Estimates, from a fitted model

Table. ML-estimated volume per atom [Å³].
Ba3MoN4 | 20.6
BrF6Pb7 | 21.2
WCs2S2O8 | 18.32
Mg3NaGdMo5O20 (P-1) | 14.22
ZrBiS | 23.4
ordered BeTe0.25S1.75 (F-43m, #216) | 17.23
La7NdNiO13 | 15.14
MgPt | 15.41
Ca3Nd6S4N3Cl7 | 22.5
Eu2Dy2Ru2S4O13 | 13.60
DyBr | 28.5
Na3Br8 | 30.5
Sc2Mn3Si | 15.77
NaLuAs2H2O8 | 12.17
Na0.36Cd0.5Ge1.5Ga0.64N3 | 12.59
K2Ta3SnF21 | 15.59
Ba2AuOF6 | 16.86
SbO | 18.10
Na2Si3SnO9 | 12.07
BaErGa5Ag2S11 | 22.4
Rb8HfMo6O24 | 18.29
TeH4C5SBr2O | 15.97
Ag6Zn3B4O12 | 11.87
Cs2.97Rb0.03NdCr3O12 | 19.11
GaC4NH9Cl5 | 14.45
CaAlGe4H13 | 13.12
EuSn0.5Ti0.5F7 | 14.50
Mn0.74Cu0.26PdF6 | 12.84
Sr3Al2Cu2F16 | 12.94
Ta5VN6 | 10.52
Ho2Be2GeO7 | 10.87
Na6Li6MoRh4F30 | 11.98